Machine-learning estimates, not calculations

ML-estimated r²SCAN+rVV10 run on RhTe (10-11) (P63/mmc) on an IrGe (001) (Pnma) substrate finished: work of separation W_sep = 2.34 J/m²
ML-estimated r²SCAN+rVV10 run on YbSi2 (10-11) (P6/mmm) on a ThTe (100) (Pm-3m) substrate finished: work of separation W_sep = 2.57 J/m²
ML-estimated r²SCAN+rVV10 run on Pna21 ZnSiN2(010) on P43212 ZnP2(001) finished: work of separation W_sep = 1.44 J/m²
ML-estimated r²SCAN+rVV10 run on SrHg (100) (Pm-3m) on a La3TaO7 (001) (Cmcm) substrate (remark: this method failed a lab check: work of separation) finished: work of separation W_sep = 0.88 J/m²
ML-estimated r²SCAN+rVV10 run on Hf5Si3 (10-10) (P63/mcm) on a SrTl (110) (Pm-3m) substrate finished: work of separation W_sep = 2.22 J/m²
ML-estimated r²SCAN+rVV10 run on Pm-3m ZrIr3(111) on P-3m1 BaMg2Sb2(0001) (remark: this method failed a lab check: work of separation) finished: work of separation W_sep = 2.1 J/m²
ML-estimated r²SCAN+rVV10 run on TaN (10-10) (P-6m2) on a CaZrO3 (010) (Pnma) substrate (remark: this method failed a lab check: work of separation) finished: work of separation W_sep = 1.77 J/m²
ML-estimated r²SCAN+rVV10 run on R-3m Sr3V2O8(0001) on P42/mnm ZnF2(101) finished: work of separation W_sep = 0.71 J/m²
ML-estimated r²SCAN+rVV10 run on interface between Co (0001) and W5Si3-type Mo5Si3 (101) (remark: this method has passed no lab check, and failed one on pairs that react) finished: work of separation W_sep = 4.1 J/m²
ML-estimated r²SCAN+rVV10 run on Fd-3m LaRu2(100) on Pnma PtGe(001) finished: work of separation W_sep = 2.99 J/m²
ML-estimated r²SCAN+rVV10 run on Nb3B4 (001) (Immm) on a Na2S (110) (Fm-3m) substrate (remark: this method failed a lab check: work of separation) finished: work of separation W_sep = 1.12 J/m²
ML-estimated r²SCAN+rVV10 run on Tl(0001) on Ni2Si(101) (Co2Si structure) (remark: this method has passed no lab check, and failed one on pairs that react) finished: work of separation W_sep = 1.7 J/m²
ML-estimated r²SCAN+rVV10 run on Nb3Se4 (10-10) (P63/m) on an Al (110) (Fm-3m) substrate finished: work of separation W_sep = 1.41 J/m²
ML-estimated r²SCAN+rVV10 run on RuO2 (110) (P42/mnm) on a Pt2Si (112) (I4/mmm) substrate finished: work of separation W_sep = 1.85 J/m²
ML-estimated r²SCAN+rVV10 run on BaSnF6 (10-10) (R-3) on a KI (100) (Fm-3m) substrate finished: work of separation W_sep = 0.29 J/m²
ML-estimated r²SCAN+rVV10 run on FePt (100) (P4/mmm) on a Sc2S3 (001) (Fddd) substrate (remark: this method failed a lab check: work of separation) finished: work of separation W_sep = 1.73 J/m²
ML-estimated r²SCAN+rVV10 run on Au (111) (Fm-3m) on a Sb2AsS2 (20-1) (C2/m) substrate (remark: this method failed a lab check: work of separation) finished: work of separation W_sep = 0.87 J/m²
ML-estimated r²SCAN+rVV10 run on Fd-3m HfMo2(110) on Cmcm YSi(001) finished: work of separation W_sep = 3.02 J/m²
ML-estimated r²SCAN+rVV10 run on Cmcm Hf3AlN(001) on Fm-3m Pt(100) finished: work of separation W_sep = 6.01 J/m²
ML-estimated r²SCAN+rVV10 run on La2O2S (0001) (P-3m1) on a HfO2 (101) (P42/nmc) substrate finished: work of separation W_sep = 1.66 J/m²
ML-estimated r²SCAN+rVV10 run on R-3m PtCoO2(0001) on C2221 Y3TaO7(110) (remark: this method failed a lab check: work of separation) finished: work of separation W_sep = 2.69 J/m²
ML-estimated r²SCAN+rVV10 run on PdAs2 (110) (Pa-3) on a CuSe2 (010) (Pnnm) substrate finished: work of separation W_sep = 0.74 J/m²
ML-estimated r²SCAN+rVV10 run on WP2 (111) (Cmc21) on an AgAlS2 (101) (I-42d) substrate (remark: this method failed a lab check: work of separation) finished: work of separation W_sep = 1.19 J/m²
ML-estimated r²SCAN+rVV10 run on CaSnO3 (010) (Pnma) on an AgCl (100) (Fm-3m) substrate finished: work of separation W_sep = 1.23 J/m²